Approximate values from a learned model for real and hypothetical materials.

| compound | symmetry | system | theory | result |
|---|---|---|---|---|
| SrCdSe2 | P4/nmm | (001) surface | ML-r²SCAN+rVV10 | γ_surf 0.4 J/m^2 |
| ordered Rb0.5K2.5As | P3m1 | - | ML-r²SCAN+rVV10 | CBM effective mass 0.18 m_e |